# Surrogate-model predictions for possibly hypothetical materials (not simulated directly)

We ran ML-r2SCAN with HSE06 band edges on an In antisite on the Ag site in silver indium sulfide [C2/c] (in the growth that favours it most) (remark: further charges may be stable) and found that its defect formation energy ΔH$_D$,q (q = +2, E$_F$ = E$_V$) is -1.2 eV.
We ran ML-r2SCAN with HSE06 band edges on N substituting for O in BeMnO$_{11}$Sr$_2$Zn$_7$ [Cm] (in the growth that favours it most) (remark: further charges may be stable) and found that its defect formation energy ΔH$_D$,q (q = +2, E$_F$ = E$_V$) is 2.0 eV.
When a vanadium-on-W substitution in orthorhombic NaW2O5(AsO4) [#19] (in the growth limit that most favours this defect) is calculated with ML-r2SCAN with HSE06 band edges (remark: further charges may be stable), the defect formation energy ΔH$_D$,q (q = +2, E$_F$ = E$_V$) is -0.9 eV.
When Y on O's site in Pb2NbO2(SO3)2Cl [P21] (in the growth that favours it most) is calculated with ML-r2SCAN with HSE06 band edges (remark: further charges may be stable), the defect formation energy ΔH$_D$,q (q = +2, E$_F$ = E$_V$) is 0.8 eV.